compound; space group; system; functional; remark; result
hexagonal Be2CdO3; P6_3/m, no. 176; -; ML-HSE06; -; predicted bandgap energy 3.74 eV
Sc4Ru; I4/m; (001) surface; ML-r2SCAN; -; WF 3.11 eV
tetragonal MgO9V4; P4/n, no. 85; Mg vacancy diffusion, ion charge: 2, path: the easiest; ML-HSE06 on a learned potential's paths; -; barrier height for migration 2.75 eV
monolayer Bi2Te3 contacted by IrO2 (110); -; -; ML-r2SCAN+rVV10 with HSE06 band edges; this method failed a lab check; n-SBH -0.32 eV